{"compound": "Cs3NdV2S8", "space_group": "P-3m1, #164", "method": "ML-r2SCAN meta-GGA", "electron mass (along c) [m_e]": 3.9}